Estimated by a model fitted to DFT

With estimated r2SCAN+rVV10, we obtain for P4/mmm CuAu(001) on R-3c IrF3(01-12) (remark: this method failed a lab check: work of separation) a work of separation (WoS) of 2.07 J m⁻².

With estimated r2SCAN+rVV10, we obtain for TiRu (100)/PtGe₂ (110) a work of separation (WoS) of 3.7 J m⁻².

Calculations on Ta (100)/YSb (100) with estimated r2SCAN+rVV10 yield a work of separation (WoS) of 2.06 J m⁻².

Calculations on Cd (0001) deposited on MgB₂ (10−11) with estimated r2SCAN+rVV10 (remark: this method has passed no lab check, and failed one on pairs that react) yield an interfacial cleavage energy of 1.22 J m⁻².

Calculations on I4/mmm Ba2HfS4(001) on F-43m InSb(110) with estimated r2SCAN+rVV10 yield a work of separation (WoS) of 0.35 J m⁻².

Calculations on Rb₂SnCl₆ (111)/RbYS₂ (0001) with estimated r2SCAN+rVV10 yield a work of separation (WoS) of 0.23 J m⁻².

With estimated r2SCAN+rVV10, we obtain for Ni₃Ge (111)/YZn (111) a work of separation (WoS) of 3.2 J m⁻².

Calculations on LaPt₂ (111)/LaRu₂ (111) with estimated r2SCAN+rVV10 yield a work of separation (WoS) of 3.24 J m⁻².

Calculations on Y₂BiO₂ (001)/NiSb (10-10) with estimated r2SCAN+rVV10 yield a work of separation (WoS) of 2.37 J m⁻².

With estimated r2SCAN+rVV10, we obtain for Au (100)/ZnWO₄ (110) (remark: this method failed a lab check: work of separation) a work of separation (WoS) of 0.74 J m⁻².

Calculations on fcc Co (100)/HfSi (210) with estimated r2SCAN+rVV10 yield a work of separation (WoS) of 4.14 J m⁻².

Calculations on TaSe₃ (001)/ZrSiS (001) with estimated r2SCAN+rVV10 yield a work of separation (WoS) of 0.32 J m⁻².

Calculations on P4/mmm TiAl(101) on Im-3m Li(111) with estimated r2SCAN+rVV10 yield a work of separation (WoS) of 1.77 J m⁻².

Calculations on β-W (110)/CuTe (001) with estimated r2SCAN+rVV10 yield a work of separation (WoS) of 2.07 J m⁻².

Calculations on HoHg (110)/cubic GeTe (110) with estimated r2SCAN+rVV10 (remark: this method failed a lab check: work of separation) yield a work of separation (WoS) of 1.61 J m⁻².

Calculations on Y (0001) deposited on SrMoO₄ (001) with estimated r2SCAN+rVV10 (remark: this method failed a lab check: a work of adhesion's change between two substrates) yield an interfacial cleavage energy of 2.07 J m⁻².

Calculations on Ca₃WO₆ (010)/CdZnTe₂ (100) [zincblende (110)] with estimated r2SCAN+rVV10 yield a work of separation (WoS) of 0.52 J m⁻².

Calculations on YNi₂ (100)/SiO₂ (001) (I-42d) with estimated r2SCAN+rVV10 (remark: this method failed a lab check: work of separation) yield a work of separation (WoS) of 4.29 J m⁻².

Calculations on SrPd₂ (110)/Hf₃AlN (001) with estimated r2SCAN+rVV10 yield a work of separation (WoS) of 3.08 J m⁻².

With estimated r2SCAN+rVV10, we obtain for HfH₂ (112)/Lu₂Ti₂O₇ (100) (remark: this method failed a lab check: work of separation) a work of separation (WoS) of 1.61 J m⁻².

Calculations on CuGaSe₂ (110)/LaGaO₃ (100) with estimated r2SCAN+rVV10 yield a work of separation (WoS) of 1.22 J m⁻².

With estimated r2SCAN+rVV10, we obtain for Li (110) deposited on ScN (001) (remark: this method failed its lab check) an interfacial cleavage energy of 1.14 J m⁻².

Calculations on LiPb (10-11)/CaGeN₂ (001) with estimated r2SCAN+rVV10 (remark: this method failed a lab check: work of separation) yield a work of separation (WoS) of 1.47 J m⁻².

Calculations on Er (0001)/Ti₂C (111) with estimated r2SCAN+rVV10 yield a work of separation (WoS) of 3.64 J m⁻².

Calculations on RbErS₂ (0001)/BaMg₂Sb₂ (0001) with estimated r2SCAN+rVV10 yield a work of separation (WoS) of 0.21 J m⁻².

Calculations on Ir (100)/Ta₂C (10-10) with estimated r2SCAN+rVV10 yield a work of separation (WoS) of 7.4 J m⁻².

Calculations on PtAl (100)/Si₃Ge (110) [diamond structure (100)] with estimated r2SCAN+rVV10 (remark: this method failed a lab check: work of separation) yield a work of separation (WoS) of 2.19 J m⁻².

Calculations on I4/m Ti5Te4(100) on P63/mmc Mg(10-11) with estimated r2SCAN+rVV10 yield a work of separation (WoS) of 0.6 J m⁻².

With estimated r2SCAN+rVV10, we obtain for Fm-3m Ni(111) on P63/mmc Tc(10-11) a work of separation (WoS) of 5.23 J m⁻².

Calculations on K₂SO₄ (100)/AlGaN₂ (100) [wurtzite (11-20)] with estimated r2SCAN+rVV10 yield a work of separation (WoS) of 0.67 J m⁻².

With estimated r2SCAN+rVV10, we obtain for CrBr₃ (0001)/K₃Sb (0001) a work of separation (WoS) of 0.38 J m⁻².

Calculations on NbRu (101)/Te (10-10) with estimated r2SCAN+rVV10 (remark: this method failed a lab check: work of separation) yield a work of separation (WoS) of 2.85 J m⁻².